Estimated by a model fitted to DFT

| Compound | Symmetry | Case | Functional | Remark | Result |
|---|---|---|---|---|---|
| SiC | F-43m | N hopping between interstitial positions, 3C, triply positive | ML-r2SCAN | - | migration barrier 2.4 eV |
| monoclinic ZrO<sub>2</sub> | P2<sub>1</sub>/c | Sb incorporated on the Zr sublattice adjacent to F in an interstitial position (Sb<sub>Zr</sub>–F<sub>i</sub>) | surrogate HSE06 | - | pair binding energy (positive if bound) for Sb<sub>Zr</sub><sup>+</sup> + F<sub>i</sub><sup>0</sup> -> (Sb<sub>Zr</sub>-F<sub>i</sub>)<sup>+</sup> 0 eV |
| w-AlN | - | Sc incorporated on the Al sublattice adjacent to Na in an interstitial position (Sc<sub>Al</sub>–Na<sub>i</sub>) | estimated HSE06 | - | pair binding energy (positive if bound) for neutral pair from neutral constituents 0.37 eV |
| zinc-blende GaAs | F-43m | Zr on Ga's site next to interstitial H | estimated HSE06 | shallow levels aren't counted | transition level (2+/0) above E<sub>v</sub> 0.39 eV |
| wurtzite GaN | P6<sub>3</sub>mc | Sn incorporated on the Ga sublattice adjacent to W incorporated on the Ga sublattice (Sn<sub>Ga</sub>–W<sub>Ga</sub>) | ML-HSE06 | - | pair binding energy (positive if bound) for neutral pair from neutral constituents 0.12 eV |
| anatase TiO<sub>2</sub> | - | F incorporated on the O sublattice adjacent to Si incorporated on the O sublattice (F<sub>O</sub>–Si<sub>O</sub>) | ML-estimated HSE06 | - | pair binding energy (positive if bound) for neutral pair from neutral constituents 0.81 eV |
| monoclinic HfO<sub>2</sub> | - | Lu incorporated on the Hf sublattice adjacent to N incorporated on the O sublattice (Lu<sub>Hf</sub>–N<sub>O</sub>) | ML-estimated HSE06 | - | pair binding energy (positive if bound) for Lu<sub>Hf</sub><sup>-</sup> + N<sub>O</sub><sup>3+</sup> -> (Lu<sub>Hf</sub>-N<sub>O</sub>)<sup>2+</sup> 1 eV |
| 2H-WSe2 | P63/mmc | O on Se's site next to Zn on W's site | ML-predicted HSE06 | shallow levels aren't counted | triple acceptor level (2-/3-) above E<sub>v</sub> 1.21 eV |
| MgO | Fm-3m | S hopping between interstitial positions, rock-salt, doubly negative | surrogate r2SCAN | - | migration barrier 1.7 eV |
| cubic Sc<sub>2</sub>O<sub>3</sub> | Ia-3 | Sr incorporated on the Sc sublattice adjacent to C in an interstitial position (Sr<sub>Sc</sub>–C<sub>i</sub>) | estimated HSE06 | - | pair binding energy (positive if bound) for neutral pair from neutral constituents 3.03 eV |
| hexagonal La<sub>2</sub>O<sub>3</sub> | - | Ag incorporated on the La sublattice adjacent to B incorporated on the La sublattice (Ag<sub>La</sub>–B<sub>La</sub>) | surrogate HSE06 | - | pair binding energy (positive if bound) for Ag<sub>La</sub><sup>0</sup> + B<sub>La</sub><sup>0</sup> -> (Ag<sub>La</sub>-B<sub>La</sub>)<sup>0</sup> 0.73 eV |
| Ga<sub>2</sub>O<sub>3</sub> | C2/m | Sr hopping between interstitial positions, β-phase, doubly positive | ML-estimated r2SCAN | - | migration barrier 0.78 eV |
| cubic AlAs | - | antisite As on the Al sublattice adjacent to Fe incorporated on the Al sublattice (As<sub>Al</sub>–Fe<sub>Al</sub>) | estimated HSE06 | shallow levels aren't counted | double donor level (2+/+) above E<sub>v</sub> 0.31 eV |
| diamond cubic Si | - | substitutional Pt atom adjacent to Co in an interstitial position (Pt<sub>Si</sub>–Co<sub>i</sub>) | surrogate HSE06 | shallow levels aren't counted | donor level (+/0) above E<sub>v</sub> 0.48 eV |
| alpha-SnO | P4/nmm | interstitial Cl next to interstitial Fe | estimated HSE06 | - | pair binding energy (positive if bound) for E<sub>F</sub> at the VBM 0.13 eV |
| alpha-Al2O3 | R-3c | Ga on Al's site next to Li on Al's site | surrogate HSE06 | - | pair binding energy (positive if bound) for neutral pair from neutral constituents 0.09 eV |